Surrogate-model predictions for possibly hypothetical materials:

Compound, Space group, Method, Estimated band gap [eV]
Ba2SrSnO6, Fm-3m, ML-HSE06, 1.0
tetragonal TiNb5Sn2, No. 115, ML-HSE06, 0.0
LiBTe2O8, P-4, ML-HSE06, 3.6
orthorhombic SrPd(SeO3)2, No. 25, ML-HSE06, 3.1